1. tetragonal PdMg<sub>2</sub>O<sub>4</sub> (110) surface (P4<sub>3</sub>22, no. 95): ML-r2SCAN+rVV10 ionization energy 5.66 eV
2. orthorhombic Mg<sub>2</sub>BCN (100) surface (Pmmn, no. 59): ML-r²SCAN ionization energy 3.27 eV